Estimated by a model fitted to DFT

| Compound | Space group | Case | Theory | Remark | Result |
|---|---|---|---|---|---|
| crystalline InGaZnO4, with Ga and Zn ordered in rows | - | As on In's site next to interstitial F | ML-estimated HSE06 | - | pair binding energy at total charge +1 0.94 eV |
| Ga2O3 | C2/m | Cd migration by the vacancy mechanism, β-phase, on Ga's site, paired with a vacancy of Ga, charge -4 | ML-estimated r2SCAN | - | kinetic barrier to long-range diffusion 1.97 eV |
| sapphire (Al2O3) | - | V_O-Li_i pair | surrogate HSE06 | - | binding energy (positive if they attract) (between neutral defects) 2.6 eV |
| 3C-SiC | - | Sc-on-C substitution with O substituting for C as its nearest neighbour | estimated HSE06 | - | binding energy evaluated at the valence band's top -0.29 eV |
| monoclinic HfO2 | P21/c | N on the O sublattice directly beside the Sc_Hf substitutional defect | ML-estimated HSE06 | - | binding energy (positive if they attract) (N_O(+4) + Sc_Hf(-1) → N_O–Sc_Hf(+3)) 1.47 eV |
| diamond cubic Si | - | complex formed by Ba at a substitutional site and vanadium at an interstitial site | surrogate HSE06 | shallow levels aren't counted | trap depth Ec − Et (-1/0) 0.07 eV |
| C | Fd-3m | Cr on interstitial sites in the +3 charge state, diamond-cubic | ML-predicted r2SCAN | - | kinetic barrier to long-range diffusion 2.32 eV |
| Co | P63/mmc | B migration by the vacancy mechanism, hcp, on Co's site, paired with a vacancy of Co | ML-predicted r2SCAN | - | long-range migration barrier 0.76 eV |